## Na2CdGeS4 in I-4
ML-HSE06 results
high-frequency dielectric constant: 4.09

## Ni4Nb2O9 in P-3c1
ML-r²SCAN+U and HSE06 results
high-frequency dielectric constant: 4.86

## Cu2NiV3(PO4)6 in P1
ML-HSE06 results
high-frequency dielectric constant: 4.03

## Lu6WO12 in R-3
ML-HSE06, on the structure from r²SCAN results
high-frequency dielectric constant: 4.08

## NaAl3ZnTe2S4 in I-42d
ML-r²SCAN results
high-frequency dielectric constant: 4.96

## K2Sn2O3 in R-3m
ML-r²SCAN results
ion-clamped dielectric constant (r²SCAN): 4.59

## K3Li(SeO4)2 in P-3m1
ML-r²SCAN results
high-frequency dielectric constant: 2.52

## ZnY2O4 in Fd-3m
ML-r²SCANh results
high-frequency dielectric constant: 3.70